Machine-learning estimates for known or invented materials (not calculations).

Calculations on NiAg6Pd2Cl14 (space group P3, #143) with ML-DFT-r2SCAN yield a predicted electronic band gap of 0.36 eV.
With ML-DFT-r2SCAN, we obtain for CaCu3Zn2 (space group Pm) a bulk modulus of 86 GPa.